These calculated values have been blurred a little, so none is exact.

The Eb for neutral pair from neutral constituents (positive = bound) for a N–Ge defect pair (N_Si–Ge_Si) in diamond cubic elemental silicon (Fd-3m, #227), according to approximate DFT-HSE06, is about -0.1 eV.
With exchange and correlation described by approximate DFT-HSE06, the Eb for neutral pair from neutral constituents (positive = bound) for a Mg–C defect pair (Mg_Hf–C_O) in ferroelectric orthorhombic hafnium(IV) oxide (remark: the host may rearrange around Mg_Hf(0)) is about 5.7 eV.
The Eb for neutral pair from neutral constituents (positive = bound) obtained with approximate DFT-HSE06 for a B–Al defect pair (B_N–Al_B) in hexagonal boron nitride is 1.3 eV.
Approximate DFT-HSE06 puts the Eb for neutral pair from neutral constituents (positive = bound) for Si on Ga's site next to Te on As's site in zinc-blende GaAs (F-43m) at about 0.06 eV.
